| Formula | Space group | Case | Method | Remark | Result |
|---|---|---|---|---|---|
| BaC2H3PO6·2H2O | P21/c | (010) surface | ML-r2SCAN+U+rVV10 | - | ionization potential 6.59 eV |
| Ru(0001)/Bi$_2$O$_3$(010) interface | - | - | ML-r2SCAN+rVV10 with HSE06 band edges | - | Φ$_{Bn}$ 1.17 eV |
| tetragonal NaFeSe$_2$O$_7$ | I-42m, tetragonal | - | ML-r2SCAN+U | - | formation energy from the elements -1.18 eV/atom |
| tetragonal Al$_2$Pt$_9$Mo | P4/mmm, tetragonal | - | ML-r2SCAN | - | B$_0$ 256 GPa |
| interface of In$_{0.625}$Al$_{0.375}$As$_{0.625}$Sb$_{0.375}$ with In$_{0.5}$Al$_{0.5}$P$_{0.3125}$Sb$_{0.6875}$ grown on GaAs(001) | - | - | ML-HSE06 with spin–orbit coupling | this method failed a lab check | CBO (In$_{0.5}$Al$_{0.5}$P$_{0.3125}$Sb$_{0.6875}$ relative to In$_{0.625}$Al$_{0.375}$As$_{0.625}$Sb$_{0.375}$) 0.07 eV |
| LaOS(110) (Cmce) on a BaSnO$_3$(100) (Pm-3m) substrate | - | - | ML-r2SCAN+rVV10 with HSE06 band edges | - | VBO (LaOS relative to BaSnO$_3$) 2.63 eV |
| bilayer CsF(H$_2$Se)$_2$ | - | - | ML-r2SCAN+rVV10 | this method failed a lab check | W$_{sep}$ 0.341 J/m^2 |
| RuAl(110)/KMgF$_3$(110) interface | - | - | ML-r2SCAN+rVV10 with HSE06 band edges | - | Φ$_{Bn}$ 3.31 eV |
| rhombohedral MnCo$_3$Mg$_3$O$_8$ | R-3m, rhombohedral | 300 K | ML-r2SCAN+U | - | κ$_L$ (isotopically pure) 17.0 W/m·K |
| R32 Ni3S2(21-31) on P-31m BaSb2O6(11-20), fit 3 | - | - | ML-r2SCAN+rVV10 with HSE06 band edges | this method failed a lab check | Φ$_{Bn}$ 1.42 eV |
| trigonal Pt$_{16}$Al$_7$TaHf$_8$ | P3, trigonal | (01-11) slab | ML-r2SCAN | - | surface energy σ 1.95 J/m^2 |
| MgTi8Zn5SbPd5 | P1 | - | ML-r2SCAN | - | estimated energy band gap 0.00 eV |